Machine-learning estimates, not calculations

According to ML-estimated r2SCAN+rVV10, orthorhombic Rb<sub>2</sub>S<sub>3</sub>(010)/tetragonal WO<sub>3</sub>(001) has a work of separation of 0.6 J/m2.
According to ML-estimated r2SCAN+rVV10, tetragonal FeNi(100)/hexagonal Hf(10-11) has a work of separation of 4.4 J/m2.